Formula  Symmetry  Case  Functional  Remark  (+/0) thermodynamic transition level above the valence band edge [eV]
MgHgCd2Se4  I-42m  La on Hg's site  ML-r2SCAN+rVV10 with HSE06 band edges  further charges may be stable  1.61
Mg3Se2S  #9  substitutional Br on the S site  ML-HSE06  further charges may be stable  3.77
BaNbAg3TeSe4  #215  Se vacancy  ML-DD-RSH-CAM  further charges may be stable  0.63
V2O5  Pmmn  Ta on V's site  ML-r2SCAN+rVV10 with HSE06 band edges  further charges may be stable  1.22
Cs4Mg3H10  Cmce  Er on Mg's site  ML-DD-RSH-CAM  further charges may be stable; 4f levels left out  3.99
Ga2GeO5  #63  substitutional F on the O site  ML-r2SCAN with HSE06 band edges  further charges may be stable  4.58
Ba2B4Se13  #14  substitutional F on the Se site  ML-r2SCAN with HSE06 band edges  further charges may be stable  0.67
LuVO4  I41/amd  N on O's site  ML-r2SCAN with HSE06 band edges  further charges may be stable  1.48
H6NF3  #73  F vacancy  ML-HSE06  further charges may be stable  6.44
SrB2C2  I4/mcm  S on C's site  ML-HSE06  further charges may be stable  0.94
Ca3Ga3SbSi2O14  #150  Si-on-Ca antisite  ML-r2SCAN with HSE06 band edges  further charges may be stable  3.50
Cs3Ga2F9  P63/mmc  F vacancy  ML-HSE06  further charges may be stable  6.14
CaO  #225  substitutional S on the O site  ML-r2SCAN with HSE06 band edges  further charges may be stable  0.59
ZnSc2S4  #227  substitutional F on the S site  ML-r2SCAN with HSE06 band edges  further charges may be stable  1.57
B4As3N  #215  N vacancy  ML-DD-RSH-CAM  further charges may be stable  0.99
BaB2Se6  #64  substitutional P on the Se site  ML-r2SCAN with HSE06 band edges  further charges may be stable  0.79